2L-VIrTe₄ / ML-r2SCAN+rVV10 (remark: this method failed a lab check) / ideal work of separation 0.413 J/m2
(013) BeCN₂ surface (Fddd, #70) / ML-DFT-r2SCAN / IP 5.93 eV
B₁₂P₁₇Te₅₈Se₁₃ glass / ML-r2SCAN+rVV10 (remark: a learned potential made the glass) / dens. 4.82 g cm⁻³
SnNbO₃ (R3m, #160) / ML-r2SCAN+rVV10 / estimated E_g 0.00 eV
62SnO₂·27ZnO·11SiO₂ glass / ML-r2SCAN with HSE06's shift (remark: a learned potential made the glass; this method failed a lab check) / estimated Tauc-plot optical bandgap 2.46 eV
nickel(II) antimonate (NiSb₂O₆) (P4₂/mnm, #136), O vacancy, in the growth that favours it most / ML-r2SCAN with HSE06 band edges (remark: further charges may be stable) / midgap formation energy 0.78 eV
Ca6Ti2Cu9Ni7 (P63/mmc) / ML-DFT-r2SCAN / bare plasma frequency ω_pl 2.41 eV
interface between AlRh and amorphous ZrO₂, with 2 O/nm² at the interface / ML-DFT-r2SCAN (remark: a learned potential made the glass) / rigid work of separation 3.30 J/m2
(0001) ZnRuPbF₈ surface (R3, #146) / ML-DFT-r2SCAN / IP 6.29 eV
73TiO₂·21.2SiO₂·5.8Ta₂O₅ glass / ML-r2SCAN+rVV10 (remark: a learned potential made the glass) / formation energy -3.18 eV atom⁻¹
film of hexagonal NbN(101̄0) on rhombohedral KTbS₂(101̄1) / ML-r2SCAN+rVV10 with HSE06 band edges (remark: this method failed a lab check; 4f levels left out) / Schottky barrier height for electrons 1.73 eV
Sr₃Hf₃Sc₂O₁₃ (Cmc2₁, #36) / ML-DFT-r2SCAN / high-frequency dielectric constant ε_∞ 4.37